Surrogate-model predictions

ML-predicted r2SCAN gives C migration by the interstitial mechanism in HfSiO4 (I41/amd) (zircon-type, charge +2) a migration energy of 1.67 eV.

surrogate r2SCAN predicts that Ba_Si with a neighbouring V_Si with charge +2 in Si (Fd-3m) (diamond-cubic) has a kinetic barrier to long-range diffusion of 2.46 eV.

ML-predicted HSE06 predicts that diffusing Mo interstitials in the +2 charge state in zinc-blende CdTe has a diffusion barrier of 0.79 eV.

surrogate r2SCAN gives the +2 state of the interstitial Ca atom in garnet Y3Al5O12 a migration enthalpy of 0.89 eV.

ML-r2SCAN gives the In_Si-V_Si pair in NiSi (orthorhombic) a long-range migration barrier of 1.98 eV.

ML-r2SCAN predicts that W_i carrying total charge 0 in bulk 2H-MoS2 has a migration barrier of 1.5 eV.

surrogate r2SCAN gives O_Co bound to a nearest-neighbour Co vacancy in fluorite-type CoSi2 a rate-limiting migration barrier of 3.71 eV.

ML-estimated r2SCAN predicts that As migration by the interstitial mechanism in SnO (P4/nmm) (tetragonal, charge +3) has a migration barrier of 1.26 eV.

ML-estimated HSE06 gives the interstitial Ca atom carrying total charge +2 in ZrO2 (P42/nmc) (tetragonal) a long-range migration barrier of 2.03 eV.

surrogate r2SCAN gives interstitial Zr diffusion in SiO2 (P3221) (α-quartz, charge +1) a migration barrier of 0.58 eV.

ML-predicted HSE06 gives the Br_O–V_O complex carrying total charge +1 in HfO2 (Pca21) (polar orthorhombic) an activation energy for migration of 3.06 eV.

ML-estimated r2SCAN gives the +1 state of the Ga interstitial in CaF2 (fluorite-type) a long-range migration barrier of 1.25 eV.

ML-estimated r2SCAN predicts that Ta migration by the interstitial mechanism in TiO2 (I41/amd) (anatase, charge +5) has an energy barrier for diffusion (excluding formation) of 2.36 eV.

ML-predicted r2SCAN gives the Cr interstitial with charge +1 in Ga2O3 (β-phase) a hopping barrier for long-range diffusion of 0.33 eV.

ML-estimated r2SCAN gives Cu_Zn bound to a nearest-neighbour Zn vacancy with charge -1 in ZnO (wurtzite) a migration barrier of 1.19 eV.

estimated r2SCAN gives the +3 state of the interstitial B atom in SiGe, ordered as zinc blende (the real alloy is random) a migration enthalpy of 1.01 eV.

surrogate r2SCAN gives Si_int, q = +2 in germanium a long-range migration barrier of 1.07 eV.

ML-predicted HSE06 predicts that In on the C site paired with a C vacancy, q = +1 in SiC (4H) has an energy barrier for diffusion (excluding formation) of 5.21 eV.

ML-estimated r2SCAN predicts that C_N–V_N pair carrying total charge +2 in orthorhombic Si2N2O has a migration barrier of 3.83 eV.

estimated HSE06 predicts that Sb atom at an interstitial site with charge +1 in quartz-type GeO2 has an activation energy for migration of 0.78 eV.

ML-HSE06 gives Ti(i) carrying total charge +4 in BAs (zinc-blende) a diffusion barrier of 2.83 eV.

ML-predicted r2SCAN gives N on the Nb site paired with a Nb vacancy in Nb (bcc) a migration barrier of 1.29 eV.